Estimates for ideal, clean interfaces

According to estimated r2SCAN+rVV10, NiAl(110) on SrMoO4(001) (scheelite structure) (remark: this method failed a lab check: a work of adhesion's change between two substrates) has an interface separation energy of 0.56 J m-2.
According to estimated r2SCAN+rVV10, a film of NaBr(110) [Fm-3m] on CuGaS2(101) [I-42d] has a work of separation per unit area of 0.48 J m-2.
At the estimated r2SCAN+rVV10 level, a film of GaAs(111)A [F-43m] on Ge(111) [Fd-3m] shows a work of separation per unit area of 1.5 J m-2.
According to estimated r2SCAN+rVV10, a film of Fe3Al(100) [Fm-3m] on Ca4P2O(001) [I4/mmm] (remark: this method failed a lab check: work of separation) has a work of separation per unit area of 1.61 J m-2.
At the estimated r2SCAN+rVV10 level, a film of Ru2B3(10-12) [P63/mmc] on Bi2Se3(0001) [R-3m] (remark: this method failed a lab check: work of separation) shows a work of separation per unit area of 1.08 J m-2.
According to estimated r2SCAN+rVV10, a film of Sb(0001) [R-3m] on K(110) [Im-3m] has a work of separation per unit area of 0.68 J m-2.
According to estimated r2SCAN+rVV10, a film of NdMg2(111) [Fd-3m] on SrIn2P2(0001) [P63/mmc] (remark: this method failed a lab check: work of separation) has a work of separation per unit area of 2.11 J m-2.
According to estimated r2SCAN+rVV10, a film of YB2(11-20) [P6/mmm] on HfH2(101) [I4/mmm] has a work of separation per unit area of 2.34 J m-2.
According to estimated r2SCAN+rVV10, a film of NdNbO4(22-1) [C2/c] on ZrMo2O8(20-1) [C2/c] has a work of separation per unit area of 1.62 J m-2.
According to estimated r2SCAN+rVV10, a film of Ca(110) [Fm-3m] on Pt3Si(10-1) [C2/m] has a work of separation per unit area of 3.15 J m-2.
According to estimated r2SCAN+rVV10, Pm-3m HfRu(110) on Pm-3m NiAl(110) has a work of separation per unit area of 3.99 J m-2.
According to estimated r2SCAN+rVV10, P6/mmm ScB2(10-11) on R3m RbIO3(11-20) (remark: this method failed a lab check: work of separation) has a work of separation per unit area of 3.61 J m-2.
At the estimated r2SCAN+rVV10 level, a film of BP(110) [F-43m] on BeSe(110) [F-43m] shows a work of separation per unit area of 0.75 J m-2.
According to estimated r2SCAN+rVV10, a film of Ni2Si(001) [Pnma] on SnSb2Te4(0001) [R-3m] (remark: this method failed a lab check: work of separation) has a work of separation per unit area of 1.14 J m-2.
According to estimated r2SCAN+rVV10, Sc(0001) on SrMoO4(001) (remark: this method failed a lab check: a work of adhesion's change between two substrates) has an interface separation energy of 2.73 J m-2.
At the estimated r2SCAN+rVV10 level, a film of Rh(110) [Fm-3m] on ZrGe2(021) [Cmcm] shows a work of separation per unit area of 4.21 J m-2.
According to estimated r2SCAN+rVV10, a film of TaN(10-10) [P-6m2] on SrF2(111) [Fm-3m] (remark: this method failed a lab check: work of separation) has a work of separation per unit area of 0.47 J m-2.
At the estimated r2SCAN+rVV10 level, a film of CoB(001) [Pnma] on LaPb3(111) [Pm-3m] shows a work of separation per unit area of 2.46 J m-2.
At the estimated r2SCAN+rVV10 level, a film of Co2MnGe(100) [Fm-3m] on V3Si(100) [Pm-3n] shows a work of separation per unit area of 5.03 J m-2.
According to estimated r2SCAN+rVV10, a film of In(101) [I4/mmm] on CaSnO3(010) [Pnma] (remark: this method failed a lab check: work of separation) has a work of separation per unit area of 1.14 J m-2.
At the estimated r2SCAN+rVV10 level, Cmcm NiB(010) on P4/mmm TiAl(101) shows a work of separation per unit area of 3.55 J m-2.
According to estimated r2SCAN+rVV10, a film of DyCl3(021) [Cmcm] on Cu2HgSiTe4(110) [I-42m] has a work of separation per unit area of 0.19 J m-2.
At the estimated r2SCAN+rVV10 level, a film of CaSb2O6(10-11) [P-31m] on ZrS2(0001) [P-3m1] shows a work of separation per unit area of 0.28 J m-2.
According to estimated r2SCAN+rVV10, a film of Ir3Si(001) [I4/mcm] on Gd2BiO2(101) [I4/mmm] has a work of separation per unit area of 2.44 J m-2.